{"compound": "Pt5Ni5Sc6Zr6Mg2", "space_group": "Cmmm", "method": "ML-r²SCAN", "energy of the lowest plasmon mode [eV]": 13.7}
{"compound": "CoAl2Mn3Ta2", "space_group": "I4mm", "method": "ML-r²SCAN", "interband part of Im ε(ω) at a photon energy of 0.75 eV": 27.6}
{"compound": "In2CuAgTe4", "space_group": "I-4", "system": "(001) facet, from the bulk band edges", "method": "ML-r2SCAN+rVV10", "electron affinity χ [eV]": 4.45}
{"compound": "Os7CdSr7I2F42", "space_group": "R-3m", "method": "ML-r2SCAN+rVV10 shifted to the HSE06 gap", "predicted absorption edge offset above E_g [eV]": 0.056}
{"compound": "Sn3Ni7B2", "space_group": "Cmmm", "method": "ML-r²SCAN", "resistivity × MFP along the best axis [×10⁻¹⁶ Ω m²]": 13.1}
{"compound": "Cd2P2O7", "space_group": "P-1", "system": "for T = 300 K", "method": "ML-r²SCAN", "thermal-conductivity-weighted median phonon lifetime [ps]": 4.6}
{"compound": "Ni5Fe6Ga2V5Mn6", "space_group": "P-6m2", "method": "ML-r²SCAN", "density of states at the Fermi energy [per eV per atom]": 0.642}
{"compound": "SnMn3O8", "space_group": "R-3m", "method": "ML-r2SCAN+U+rVV10", "energy of the lowest non-ferromagnetic order relative to the ferromagnetic state [meV per magnetic atom]": -4}